Machine-learning estimates, not calculations

| formula | space group | system | method | remark | result |
|---|---|---|---|---|---|
| β-Ga2O3 | C2/m | C at a site normally held by Ga and one Ca atom in place of a host Ga atom side by side | surrogate HSE06 | - | binding energy (positive if they attract) (C_Ga(+1) + Ca_Ga(-1) → C_Ga–Ca_Ga(0)) 1.01 eV |
| monoclinic ZrO2 | - | W_Zr-Na_i pair | ML-predicted HSE06 | shallow levels aren't counted | +3/+2 ionization level above the VBM 2.81 eV |
| monoclinic HfO2 | - | Ca_Hf-Ni_i pair | surrogate HSE06 | shallow levels aren't counted | thermodynamic charge transition level (-1/-2) from the valence band 3.84 eV |
| SiC | - | Re_i^+1, 4H | ML-estimated HSE06 | - | migration barrier 3.02 eV |
| Si-I | - | chlorine interstitial next to an iron interstitial | ML-HSE06 | - | binding energy (positive if they attract) (between neutral defects) 0.7 eV |
| wurtzite GaN | P63mc | Ca at a site normally held by Ga in the first coordination shell of Mn at an interstitial site | ML-predicted HSE06 | - | complex binding energy, Ca_Ga(-1) + Mn_i(+2) → Ca_Ga–Mn_i(+1) 1.49 eV |
| α-Al2O3 | - | complex of a Hf_Al substitution and Ta on the Al site | ML-predicted HSE06 | - | binding energy associated with Hf_Al(-1) + Ta_Al(-2) → Hf_Al–Ta_Al(-3) 1.92 eV |
| SiGe, ordered as zinc blende (the real alloy is random) | - | nearest-neighbor pair of interstitial Mn and Mg at a Ge site | surrogate HSE06 | - | complex binding energy with E_F at mid-gap 1.53 eV |
| c-BN | - | Cu_B-P_B pair | estimated HSE06 | - | binding energy (Fermi level at the valence band's top) 0.21 eV |
| α-quartz SiO2 | - | H_i in charge state +1 | ML-predicted r2SCAN | - | energy barrier for diffusion (excluding formation) 0.47 eV |
| cubic CaF2 | - | nearest-neighbor pair of a Cr_i interstitial and a Co atom at an interstitial site | estimated HSE06 | shallow levels aren't counted | 0/-1 level relative to the VBM 8.27 eV |
| wurtzite ZnO | P63mc | Ga_Zn-P_O pair | ML-estimated HSE06 | - | binding energy (attraction positive) for Ga_Zn(+1) + P_O(0) → Ga_Zn–P_O(+1) 0.19 eV |